{"formula": "Rb2WCl2F4", "sg": "F-43m", "xc": "ML-r2SCAN+U", "electron effective mass m* [m₀]": 19}
{"formula": "CaPdNi", "sg": "Imma", "xc": "ML-DFT (r2SCAN)", "modulus of rigidity [GPa]": 42}
{"formula": "SeI", "sg": "C2/m", "xc": "ML-r2SCAN+rVV10", "electron effective mass m* [m₀]": 0.4}
{"formula": "Ba3MgNd2Zn6O13", "sg": "Cm", "xc": "ML-r2SCAN+U", "formation enthalpy [eV/atom]": -2.5}
{"formula": "a-SiYAlON (21.9 at.% Si, 12.3 at.% Y, 3 at.% Al, 55.3 at.% O and 7.5 at.% N)", "xc": "ML-DFT (r2SCAN)", "remark": "a learned potential made the glass", "energy of formation [eV/atom]": -3.0}
{"formula": "O solute in Mo at 650 K", "xc": "ML-DFT (r2SCAN)", "ΔG_seg at grain boundaries [eV]": -2.7}
{"formula": "Sb2O5", "sg": "Cc", "case": "As on Sb's site, in the growth that favours it most", "xc": "ML-r2SCAN with HSE06 band edges", "remark": "further charges may be stable", "midgap formation energy [eV]": 0.8}
{"formula": "1L antimonene on a Co(10-10) electrode", "xc": "ML-r2SCAN+rVV10 with HSE06 band edges", "remark": "this method failed a lab check", "barrier height Φ_Bn [eV]": 0.9}
{"formula": "Cd3PI2", "sg": "P-3m1", "xc": "ML-r2SCAN+rVV10", "estimated electronic band gap [eV]": 0.3}
{"formula": "Ba2ZnF6(001) surface", "sg": "P2_1/c", "case": "from the bulk band edges", "xc": "ML-hybrid DFT (HSE06)", "ionization potential (IP) [eV]": 7.9}
{"formula": "La4MgRh", "sg": "I-43d", "xc": "ML-DFT (r2SCAN)", "formation enthalpy [eV/atom]": -0.3}
{"formula": "ZrSi2N4", "sg": "I-4", "xc": "ML-DFT (r2SCAN)", "estimated electronic band gap [eV]": 3.1}
{"formula": "SnCr2O7", "sg": "P2_1", "xc": "ML-DFT (r2SCAN)", "ε_∞": 4.5}
{"formula": "CaTaSbO6", "sg": "P-31c", "case": "T = 300 K", "xc": "ML-DFT (r2SCAN)", "κ_L (isotopically pure) [W/m·K]": 7}
{"formula": "PbSn2As2", "sg": "R-3m", "case": "(0001) surface", "xc": "ML-r2SCAN+rVV10", "specific surface energy [J/m²]": 0.5}
{"formula": "Na2CaP4O12(001) surface", "sg": "P4/nbm", "xc": "ML-DFT (r2SCAN)", "ionization potential (IP) [eV]": 6.1}
{"formula": "Pm2SCl2", "sg": "R-3m", "xc": "ML-hybrid DFT (HSE06)", "remark": "4f levels left out", "estimated electronic band gap [eV]": 0.0}
{"formula": "Zr3Al3Au4", "sg": "P1", "case": "V_Zr migration, path: the easiest", "xc": "ML-r2SCAN on a learned potential's paths", "migration barrier E_m [eV]": 2.3}
{"formula": "VIn2GeSe3", "sg": "P4/nmm", "xc": "ML-DFT (r2SCAN)", "room-temperature resistivity [μΩ-cm]": 89}
{"formula": "a-SiAlON (32.9 at.% Si, 4.9 at.% Al, 40.4 at.% O and 21.8 at.% N)", "xc": "an ML model of a learned potential", "mass density (ρ) [g/cc]": 2.6}
{"formula": "Co3RuB4(100) surface", "sg": "I4_1md", "xc": "ML-DFT (r2SCAN)", "work function φ [eV]": 4.9}
{"formula": "tetragonal Cu2ZnGeS4(001)/tetragonal SnO2(100) stack, coincidence cell 2", "xc": "ML-r2SCAN+rVV10 with HSE06 band edges", "VBO (Cu2ZnGeS4 − SnO2) [eV]": 3.0}
{"formula": "Nb3Sc(120) surface", "sg": "P4_2/n", "xc": "ML-DFT (r2SCAN)", "work function φ [eV]": 3.6}
{"formula": "orthorhombic SnS(100)/tetragonal SrMoO4(001) stack", "xc": "ML-r2SCAN+rVV10 with HSE06 band edges", "VBO (SnS − SrMoO4) [eV]": 3.6}
{"formula": "Zn5Ga2S4O4", "sg": "Cc", "xc": "ML-r2SCAN and r2SCAN+rVV10", "ε_∞": 4.8}
{"formula": "C16H12NiO12(100) surface", "sg": "P-1", "xc": "ML-r2SCAN+rVV10", "specific surface energy [J/m²]": 0.3}
{"formula": "orthorhombic CoAsS(010)/cubic AlP(100) stack", "xc": "ML-r2SCAN+rVV10 with HSE06 band edges", "VBO (CoAsS − AlP) [eV]": 0.2}
{"formula": "Na3BO3", "sg": "C2/c", "xc": "ML-hybrid DFT (HSE06)", "ε_∞": 2.3}
{"formula": "Sc2InS", "sg": "R-3m", "xc": "ML-DFT (r2SCAN)", "formation enthalpy [eV/atom]": -1.3}
{"formula": "VCl3·6H2O", "sg": "R-3c", "xc": "ML-DFT (r2SCAN)", "static dielectric constant ε_0": 5.5}
{"formula": "GdAu3O6(01-11) surface", "sg": "P-3m1", "xc": "ML-DFT (r2SCAN)", "specific surface energy [J/m²]": 0.8}
{"formula": "amorphous silicon yttrium oxide (Si0.88Y0.12O1.94)", "xc": "an ML model of a learned potential", "mass density (ρ) [g/cc]": 2.5}